CsNa<sub>2</sub>AsS<sub>4</sub> (I-42m); ML-r2SCAN+rVV10; m<sub>e</sub>* 0.8 m_0
K<sub>10</sub>Be<sub>5</sub>Te<sub>5</sub>Se<sub>3</sub>S<sub>2</sub> (P2<sub>1</sub>/m); ML-r2SCAN+rVV10; m<sub>e</sub>* 0.6 m_0
Sc<sub>2</sub>MoO<sub>5</sub> (P-1); ML-DFT (r2SCAN); m<sub>e</sub>* 3 m_0
KZn(OH)<sub>3</sub> (P-1); ML-DFT (r2SCAN); m<sub>e</sub>* 0.5 m_0
Ag<sub>3</sub>GaSiO<sub>5</sub> (Cc); ML-r2SCAN, without spin-orbit coupling, over all directions; m<sub>e</sub>* 0.5 m_0
FrK<sub>3</sub>H<sub>4</sub> (I4/mmm); ML-r2SCAN+rVV10; m<sub>e</sub>* 0.5 m_0
LiPbUSe<sub>4</sub> (Imma); ML-DFT (r2SCAN); m<sub>e</sub>* 7 m_0
C<sub>15</sub>H<sub>11</sub>IN<sub>2</sub>S<sub>3</sub> (P-1); ML-r2SCAN+rVV10; m<sub>e</sub>* 6 m_0
YTa2O5N (Fdd2); ML-DFT (r2SCAN); m<sub>e</sub>* 1.2 m_0
K<sub>4</sub>S<sub>4</sub>O<sub>12</sub>·2H<sub>2</sub>O (P-1); ML-DFT (r2SCAN); m<sub>e</sub>* 1.6 m_0
C<sub>11</sub>H<sub>12</sub>N<sub>2</sub>O (P2<sub>1</sub>); ML-r2SCAN+rVV10; m<sub>e</sub>* 5 m_0
Ca2GaSbSe5 (Cmc21); ML-DFT (r2SCAN); m<sub>e</sub>* 0.3 m_0
ErAgOS (Pcca); ML-DFT (r2SCAN); m<sub>e</sub>* 0.5 m_0
CdCa3Br8 (Pmm2); ML-r2SCAN+U+rVV10; m<sub>e</sub>* 0.5 m_0
Na<sub>2</sub>VO<sub>2</sub>(PO<sub>4</sub>) (Pna2<sub>1</sub>); ML-DFT (r2SCAN); m<sub>e</sub>* 14 m_0
YCu<sub>2</sub>Si<sub>2</sub>Bi<sub>3</sub>O<sub>5</sub> (P4/nmm); ML-HSE06 + spin-orbit coupling; m<sub>e</sub>* 0.24 m_0
BiSnSe2Br (C2/m); ML-r2SCAN+rVV10; m<sub>e</sub>* 0.25 m_0
Ho<sub>2</sub>Mn<sub>2</sub>O<sub>7</sub> (Fd-3m); ML-r2SCAN+rVV10; m<sub>e</sub>* 0.9 m_0
TlCr<sub>3</sub>Se<sub>5</sub> (C2/m); ML-DFT (r2SCAN); m<sub>e</sub>* 1.4 m_0
V2ZnBaO7 (P2_1/c); ML-DFT (r2SCAN); m<sub>e</sub>* 9 m_0
C15H12MoN2O6 (P-1); ML-r2SCAN+rVV10; m<sub>e</sub>* 8 m_0
Er6V4Cd3Sn2O20 (P21); ML-HSE06 with spin-orbit coupling where it matters; m<sub>e</sub>* 0.6 m_0
Zn<sub>4</sub>Si<sub>13</sub>SnAs<sub>12</sub>Os<sub>3</sub> (C2); ML-DFT (r2SCAN); m<sub>e</sub>* 0.4 m_0
CuCrGeS<sub>4</sub> (P-1); ML-DFT (r2SCAN); m<sub>e</sub>* 0.9 m_0